A machine-learned model estimated all of the following values to approximate the stated functional; they are not calculations or measurements. Some random noise has been added.

The short answer is that the ML-hybrid DFT (HSE06) binding energy (positive if they attract) (between neutral defects) for an In substitutional on Zn next to a H substitutional on Te (In_Zn–H_Te) in cubic zinc telluride (ZnTe) (F-43m, #216) is about 1.19 eV.
Within the ML-DFT (r2SCAN) approximation, the interface segregation energy (lowest-energy interface site minus semiconductor bulk site) for the PtSi/Ge(111) interface with a single titanium interstitial (remark: an idealized interface) takes the value -2.4 eV.
The ML-hybrid DFT (HSE06) result for the binding energy of the complex for neutral pair from neutral constituents (positive if bound) of O on N's site next to interstitial Hf in beta-Si3N4 (P63/m) is 0.0 eV.
[ML-DFT (r2SCAN)] The relaxed work of separation for NaCl(001) (rock salt type) coated with Pb(111), with phosphorus at a dose of 5.6e14 cm^-2 at the boundary (remark: not checked against measurements) is about 0.0 J m⁻².
The ML-hybrid DFT (HSE06) number for the complex binding energy for neutral defects (positive means attraction) of the Br<sub>Si</sub>–Fe<sub>Ge</sub> complex in zinc-blende SiGe (ordered alloy structure) is 1.86 eV.
Within the ML-hybrid DFT (HSE06) approximation, the pair stabilization energy (energy saved by combining two neutral defects into a neutral complex) for palladium substituting for Te in the first coordination shell of arsenic on the Mo sublattice in 1L MoTe2 takes the value about 1.6 eV.
Note that the ML-DFT (r2SCAN) relaxed work of adhesion for AlPO4(10-12) (berlinite type) covered first with chlorine at a dose of 1.3e15 cm^-2 and then with Mo(110) (remark: not checked against measurements) is 0.40 J m⁻².
If ML-hybrid DFT (HSE06) is used for the V_Si-As_C associate in 4H-SiC, the resulting complex binding energy (neutral defects, energy cost of separating the pair) is 4.97 eV.
The ML-DFT (r2SCAN) number for the relaxed adhesion energy (work per area to split the interface, minimized over which surface keeps the impurity) of the Cu(111)-on-AlF3(01-12) (rhombohedral trifluoride type) interface carrying sulfur at a coverage of 0.38 ML (remark: not checked against measurements) is 0.1 J m⁻².
Going by ML-DFT (r2SCAN), the interface segregation energy for tantalum at an interstitial site at the a-Y0.6B0.4O1.5/Si(100) interface (remark: an idealized interface; a learned potential made the glass) should be about 0.3 eV.
Within ML-hybrid DFT (HSE06), the overall cluster binding energy (all species neutral, positive when more stable than the fully separated parts) for the dopant-decorated vacancy MgBi2V in diamond-cubic germanium comes to 4.8 eV.
The table lists the ML-hybrid DFT (HSE06) binding energy of the added interstitial for the complex formed when an interstitial niobium atom joins the dopant-decorated vacancy SnV in diamond-cubic Ge (Fd-3m) (remark: all defects neutral) as 2.6 eV.
Turning to one germanium atom in place of a host Si atom at the Si(100) face beneath a layer of a-SnO2 (remark: an idealized interface; a learned potential made the glass), the ML-DFT (r2SCAN) interface segregation energy amounts to about -0.3 eV.
The table lists the ML-DFT (r2SCAN) interface segregation energy for the tin-on-Si substitution at the plane of contact between a-Ga0.7La0.3O1.5 and Si(100) (remark: an idealized interface; a learned potential made the glass) as -0.20 eV.
